Task: estimate the ML-r2SCAN+rVV10 result for CsAgCu2F4 (I222).
Answer: electron effective mass 0.9 mₑ

Q: What does ML-r2SCAN+rVV10 give for Ta3BiPb2O11 (Fd-3m)?
A: The electron effective mass is 0.8 mₑ.

Task: estimate the ML-r2SCAN+U result for Fe4Cu3SbAs6O26 (Pnma).
Answer: electron effective mass 13 mₑ

Task: estimate the ML-r²SCAN result for InOH (R-3).
Answer: electron effective mass 0.3 mₑ